Formula  Space group  Theory  Result
Cs2O4ZnZr  P21  ML-DFT (r2SCAN)  r2SCAN electronic dielectric constant 3.23
ZrSi2O6  C2/c  ML-DFT (r2SCAN)  high-frequency relative permittivity 2.97
Al2As4CdSi  Pmna  ML-r²SCAN and r²SCAN+rVV10  high-frequency relative permittivity 9.5
Rb7H13C5SeS2  P-1  ML-DFT (r2SCAN)  r2SCAN electronic dielectric constant 2.73
Ba2O16Se7Zn4  C2/c  ML-DFT (r2SCAN)  high-frequency relative permittivity 3.45
Ga3MoO2S13W3  P3  ML-hybrid DFT (HSE06)  high-frequency relative permittivity 6.43
SrGa2As2O7  R32  ML-hybrid DFT (HSE06)  high-frequency relative permittivity 2.95
AsFO4Sr  C2/c  ML-r²SCAN+U and HSE06  high-frequency relative permittivity 2.44
O2RbY  R-3m  ML-DFT (r2SCAN)  high-frequency relative permittivity 3.44
CsFeO3Rb2  Cmme  ML-r²SCAN+U and HSE06  high-frequency relative permittivity 3.16
AtBi4CaIn9O14  P63  ML-DFT (r2SCAN)  high-frequency relative permittivity 6.65
lanthanum oxyselenide  I4/mmm  ML-hybrid DFT (HSE06)  high-frequency relative permittivity 5.30
ZrCON2  P21  ML-hybrid DFT (HSE06)  high-frequency relative permittivity 4.98
Si3B16Mo  Pc  ML-hybrid DFT (HSE06)  high-frequency relative permittivity 10.4
Ba8CaHg7S16  P-1  ML-DFT (r2SCAN)  r2SCAN electronic dielectric constant 5.14
Al3As5CdGe  P21  ML-DFT (r2SCAN)  r2SCAN electronic dielectric constant 9.9
Ca3F3N  Pm-3m  ML-DFT (r2SCAN)  r2SCAN electronic dielectric constant 3.09
BCu2InSTe3  P1  ML-DFT (r2SCAN)  r2SCAN electronic dielectric constant 10.9
Ca2CrNbO6  C2/m  ML-hybrid DFT (HSE06)  high-frequency relative permittivity 4.62
Cu3Rb3Se9Th2Zr  P21  ML-hybrid DFT (HSE06)  high-frequency relative permittivity 5.55
Br2H12NTl2Zn3  P-1  ML-DFT (r2SCAN)  high-frequency relative permittivity 3.56
BCu2RhS4  I-4  ML-hybrid DFT (HSE06)  high-frequency relative permittivity 10.5
rubidium bromate  R3  ML-hybrid DFT (HSE06)  high-frequency relative permittivity 2.57
Fr3KCl4  Cmmm  ML-hybrid DFT (HSE06)  high-frequency relative permittivity 2.43